These calculated values have been blurred a little, so none is exact

According to approximate HSE06, an extra N atom between lattice sites immediately neighbouring N at an interstitial site in 4H-SiC (remark: the host may rearrange around N_i–N_i(+2)) has a ε(+2/0) − E_V of 1.3 eV.
According to approximate HSE06, the As_Si substitutional defect directly beside an interstitial Si atom in silicon has a position of the +3/+1 level above the VBM of 0.32 eV.
According to approximate HSE06, B on Be's site in wurtzite BeO has a thermodynamic charge transition level (+1/-1) from the valence band of 7.67 eV.
At the approximate HSE06 level, a complex of an Al atom occupying a Zr site and a V_O vacancy in monoclinic ZrO2 [P21/c] shows a transition level above valence band (+2/+1) of 1.28 eV.